compound & symmetry & case & theory & remark & donor level (1+/0) above Ev [eV] \\
\hline
Ag2SnTeS2 & Imm2 & O incorporated on the Sn sublattice & ML-r2SCAN+rVV10 with HSE06 band edges & further charges may be stable & 0.24 \\
V3Cu6Ag3Se8S4 & P-42m & Mg on Cu's site & ML-r2SCAN+rVV10 with HSE06 band edges & further charges may be stable & 0.65 \\
MgMnTiO4 & Imma & H interstitial defect & ML-HSE06 & further charges may be stable & 1.96 \\
PtO2N2 & R-3m & F on O's site & ML-DD-RSH-CAM & further charges may be stable & 2.03 \\
CdSnP2 & I-42d & P monovacancy & ML-r2SCAN with HSE06 band edges & further charges may be stable & 0.58 \\
ZnPbO3 & R3c & O interstitial & ML-HSE06 & further charges may be stable & 1.07 \\
NaAsH2Cl8 & P-1 & H interstitial & ML-r2SCAN+rVV10 with HSE06 band edges & further charges may be stable & 1.89 \\
Pa6O13(TeO3)2 & P63/m & W incorporated on the Pa sublattice & ML-r2SCAN+rVV10 with HSE06 band edges & further charges may be stable & 2.75 \\
Ca2Bi2Se7 & Imma & antisite Bi on the Ca sublattice & ML-HSE06 & further charges may be stable & 0.79 \\
Hf2Mg2TiO10 & P-1 & Sr incorporated on the Ti sublattice & ML-HSE06 & further charges may be stable & 0.86 \\
YZn3N3 & P63/mmc & Mn incorporated on the Y sublattice & ML-r2SCAN with HSE06 band edges & further charges may be stable & 0.64 \\
Ca4Sb2O & I4/mmm & F incorporated on the O sublattice & ML-DD-RSH-CAM & further charges may be stable & 1.74 \\
Ba2Ca2AsPF2 & P1 & antisite F on the As sublattice & ML-r2SCAN with HSE06 band edges & further charges may be stable & 1.58 \\
HgRh2Se4 & Fd-3m & P on Se's site & ML-r2SCAN with HSE06 band edges & further charges may be stable & 0.28 \\
HfSiO4 & I41/amd & Fe incorporated on the Si sublattice & ML-r²SCAN & further charges may be stable & 0.98 \\
SrLaSbTe & R3m & Sc incorporated on the La sublattice & ML-DD-RSH-CAM & further charges may be stable & 0.01 \\